Estimates for ideal, clean interfaces

At the surrogate r2SCAN+rVV10 level, copper germanide (001) [Pmmn] on a zirconium carbide (100) [Fm3̄m] substrate shows a W_sep of 2.14 J m⁻².
According to surrogate r2SCAN+rVV10, TmIn₃(100) [Pm3̄m] on a TbZn(100) [Pm3̄m] substrate has a W_sep of 2.39 J m⁻².
At the surrogate r2SCAN+rVV10 level, I4/mcm CoSn2(110) on P42/mnm IrO2(110) shows a W_sep of 2.26 J m⁻².
At the surrogate r2SCAN+rVV10 level, P63/mmc NiAs(10-10) on Im-3m K(100) shows a W_sep of 1.26 J m⁻².
According to surrogate r2SCAN+rVV10, the niobium(110)–niobium carbide (001) interface (remark: this method has passed no lab check, and failed one on pairs that react) has a W_sep of 3.65 J m⁻².
At the surrogate r2SCAN+rVV10 level, YMg(100) [Pm3̄m] on a zirconium tritelluride (001) [P2₁/m] substrate shows a W_sep of 2.22 J m⁻².
At the surrogate r2SCAN+rVV10 level, ditungsten carbide (010) [Pbcn] on a TbHg(110) [Pm3̄m] substrate shows a W_sep of 3.6 J m⁻².
At the surrogate r2SCAN+rVV10 level, the calcium(111)–Sn-ended calcium stannate (010) interface (remark: this method failed a lab check: a work of adhesion's change between two substrates) shows a W_sep of 3.3 J m⁻².